ML-r2SCAN+rVV10 gives glassy (SiO2)0.541(GeO2)0.439(P2O5)0.02 (remark: a learned potential made the glass) an elastic modulus of 56 GPa. ML-r2SCAN+rVV10 gives a PtAl (100) [P2_13]/Pt2Ge (10-10) [P-62m] stack (remark: this method failed a lab check) an ideal work of separation (W_sep) of 3.05 J/m2. ML-r2SCAN+rVV10 gives amorphous Ge38Ga23Sb7Te32 (remark: a learned potential made the glass) a density ρ of 5.44 g cm⁻³. ML-HSE06+SOC predicts that ZnS0.6875Te0.3125/In0.1875Al0.8125As0.75Sb0.25 on Si0.53125Ge0.46875(001) (remark: this method failed a lab check) has a conduction band offset (second layer relative to the first layer) of -0.05 eV. ML-r2SCAN gives N solute in Pt at 450 K a grain boundary segregation free energy of -0.43 eV. ML-r2SCAN gives tetragonal V5Sc4Pt [P4/mmm, No. 123] a shear modulus of 46.5 GPa. ML-r2SCAN gives the (010) surface of Mg2SbAs3 [Cmc21] (from the bulk band edges) an E_vac − E_VBM of 5.29 eV. ML-r2SCAN gives a neutral Mn vacancy (V_{Mn}) in orthorhombic W5MnIr6 [Pmm2, No. 25] (Mn-rich) a defect formation enthalpy ΔH_f of 2.79 eV. ML-PBEsol predicts that trigonal VIn2 [P3_121, No. 152] has a bulk resistivity at room temperature of 109 uOhm cm. ML-r2SCAN+rVV10 gives glassy (SnO2)0.684(In2O3)0.184(Al2O3)0.132 (remark: a learned potential made the glass) an energy of formation of -2.02 eV/atom. ML-r2SCAN+rVV10 with HSE06 band edges predicts that Pm-3m ScAl3(100) on P42/mcm AgTaF6(001) (remark: this method failed a lab check) has a Schottky barrier Φ_n of 0.83 eV. ML-r2SCAN+rVV10 predicts that 1L SnO in contact with RuAl (110) has a work of adhesion W_adh for rigid separation of 2.01 J/m2. ML-r2SCAN gives a C49-TiSi2 contact to ZnO (10-10) a specific interfacial energy of -0.56 J/m2. ML-r2SCAN+rVV10 gives a neutral Sr vacancy (V_{Sr}) in orthorhombic SrHgGeS4 [Ama2, No. 40] (Sr-rich) a defect formation enthalpy ΔH_f of 7.62 eV. ML-r2SCAN+rVV10 with HSE06 band edges gives the H interstitial (H_{i}) in cubic HgZn3S4 [P-43m, No. 215] (remark: further charges may be stable) a (0/+1) CTL above the VBM of 2.13 eV. ML-r2SCAN+rVV10 with HSE06 band edges predicts that a ZnSe (110) [F-43m]/Y2MoO6 (110) [C2/c] heterostructure has a valence band offset (film relative to the substrate) of 1.93 eV.